lead zirconate (100) deposited on germanium(100) / ML-r2SCAN+rVV10 with HSE06 band edges / valence offset (film less substrate): -1.74 eV
calcium bromide (100) deposited on vanadium pentoxide (001) / ML-r2SCAN+rVV10 with HSE06 band edges / valence offset (film less substrate): 1.76 eV
Si2CN4(100) deposited on rhombohedral alumina(01-12), fit 2 / ML-r2SCAN+rVV10 with HSE06 band edges / valence offset (film less substrate): 1.61 eV
zinc silicon nitride (100) deposited on hafnium silicate (101) / ML-r2SCAN+rVV10 with HSE06 band edges / valence offset (film less substrate): 1.85 eV
tetragonal germanium dioxide (100) deposited on iridium trifluoride (10-14) / ML-r2SCAN+rVV10 with HSE06 band edges / valence offset (film less substrate): -1.97 eV
magnesium bromide (0001) deposited on Ba2NF(10-14) / ML-r2SCAN+rVV10 with HSE06 band edges / valence offset (film less substrate): -4.68 eV
silver gallium selenide (103) deposited on zinc oxide (11-20) / ML-r2SCAN+rVV10 with HSE06 band edges / valence offset (film less substrate): 1.41 eV
R-3m NaYS2(10-14) on F-43m InSb(110) / ML-r2SCAN+rVV10 with HSE06 band edges / valence offset (film less substrate): -1.82 eV
cubic zinc sulfide (110) deposited on Ag2BaS2(0001) / ML-r2SCAN+rVV10 with HSE06 band edges / valence offset (film less substrate): -0.62 eV
magnesium silicide (110) deposited on copper gallium sulfide (101) / ML-r2SCAN+rVV10 with HSE06 band edges / valence offset (film less substrate): 1.01 eV
tellurium(10-10) deposited on zinc silicate (11-20) / ML-r2SCAN+rVV10 with HSE06 band edges / valence offset (film less substrate): 3.13 eV
bismuth selenide (0001) deposited on zirconium diselenide (0001) / ML-r2SCAN+rVV10 with HSE06 band edges / valence offset (film less substrate): 0.01 eV
tantalum borate (110) deposited on ScNiSb(110) / ML-r2SCAN+rVV10 with HSE06 band edges / valence offset (film less substrate): -4.26 eV
gallium telluride (20-1) deposited on samarium oxysulfide (0001) / ML-r2SCAN+rVV10 with HSE06 band edges (remark: 4f levels left out) / valence offset (film less substrate): 0.67 eV
hexagonal boron nitride (0001) deposited on calcium zirconate (100) / ML-r2SCAN+rVV10 with HSE06 band edges / valence offset (film less substrate): 0.99 eV
cubic germanium telluride (110) deposited on copper indium telluride (001) / ML-r2SCAN+rVV10 with HSE06 band edges / valence offset (film less substrate): 0.41 eV
HfPdSn(110) deposited on tin dioxide (110) / ML-r2SCAN+rVV10 with HSE06 band edges / valence offset (film less substrate): 3.15 eV
iron diphosphide (010) deposited on SrP(10-10) / ML-r2SCAN+rVV10 with HSE06 band edges / valence offset (film less substrate): -0.62 eV
BaHfN2(001) deposited on calcium chromate (101) / ML-r2SCAN+rVV10 with HSE06 band edges / valence offset (film less substrate): 3.06 eV
ruthenium diarsenide (010) deposited on yttrium oxide (110) / ML-r2SCAN+rVV10 with HSE06 band edges / valence offset (film less substrate): 2.23 eV
lead chlorofluoride (001) deposited on PdP2O6(010) / ML-r2SCAN+rVV10 with HSE06 band edges / valence offset (film less substrate): 0.84 eV
boron arsenide (110) deposited on tin dioxide (100) / ML-r2SCAN+rVV10 with HSE06 band edges / valence offset (film less substrate): 3.09 eV
germanium(111) deposited on neodymium orthoborate (011) / ML-r2SCAN+rVV10 with HSE06 band edges (remark: 4f levels left out) / valence offset (film less substrate): 2.82 eV
CaAgP(10-10) deposited on palladium thiophosphate (0001), fit 2 / ML-r2SCAN+rVV10 with HSE06 band edges / valence offset (film less substrate): 2.27 eV